Estimates, from a fitted model

Columns: ML-estimated c-axis length [Å]; ML-estimated formation enthalpy per atom [eV per atom]
BaNaAs (No. 189) | 4.569 -0.99
AlGaMnTe4 (No. 82) | 11.24 -0.53
Co2TmC2 (No. 127) | 7.13 -0.38
Ga4Ti6YGe2 (No. 191) | 6.37 -0.64
Ti0.58Mn2.42 (No. 194) | 6.60 -0.19
DyKSe2 (No. 166) | 23.43 -1.99
Bi2OsZr6 (No. 189) | 3.688 -0.54
Rh0.65Cu0.35 (No. 194) | 7.95 0.03